SnB4Te7 [Pmn2_1, orthorhombic]; ML-r²SCAN; electronic permittivity by r2SCAN: 11.5
Sr2GaAl [Amm2, orthorhombic]; ML-r2SCAN+rVV10; shear modulus: 18.2 GPa
amorphous Sb81Al11Sn8 oxide; ML-r2SCAN with HSE06's shift (remark: a learned potential made the glass; this method failed a lab check); estimated Tauc gap: 2.90 eV
(10-10)-oriented Sr3CaNb2O9 surface [P-3m1, trigonal], from the bulk band edges; ML-r²SCAN; ionization potential: 4.94 eV
AgNbO3/Ba0.5Pb0.5TiO3 heterojunction grown on BiScO3(001); an ML model of a dielectric-dependent hybrid + spin-orbit coupling (remark: this method failed a lab check); electron barrier from the first layer into the second: 0.31 eV
MgBeSn2As4 [I-4, tetragonal], arsenic vacancy defect (VAs); ML-DD-RSH-CAM (remark: further charges may be stable); transition level above valence band (0/-1): 0.67 eV
HfO2/largely disordered AlHf interface; ML-r²SCAN (remark: a learned potential made the glass; this method failed a lab check); effective work function: 3.60 eV
(10-11)-oriented Mn3Ge surface [P6_3/mmc, hexagonal]; ML-r²SCAN; work function: 4.00 eV
ZrO2/crystalline AgIr interface; ML-r²SCAN (remark: a learned potential made the glass); unrelaxed work of separation: 1.10 J/m²
EuSrAg2Te2F2 [P4mm], Li on Sr's site; ML-HSE06 (remark: further charges may be stable); transition level above valence band (0/-1): 0.16 eV
Cs4FeZn5 [P21/m]; ML-HSE06; estimated band gap: 0.04 eV
SiGe(001) contacted by Ca2N; ML-r²SCAN; interface energy: -0.11 J/m²
Ca6TiO8 [C2/c, monoclinic]; ML-r²SCAN; mean electron mass: 3.0 electron masses
Cs2WO2Cl4 [C2/m, monoclinic]; ML-r2SCAN and r2SCAN+rVV10; static permittivity: 5.72
a-Ti-Si-P-O (cation ratio Ti:Si:P = 44:35:21); ML-r²SCAN (remark: a learned potential made the glass); static dielectric constant: 8.8
Cd on amorphous Al2O3 with 2 O/nm² between them; ML-r²SCAN (remark: a learned potential made the glass; this method failed a lab check); effective work function: 4.68 eV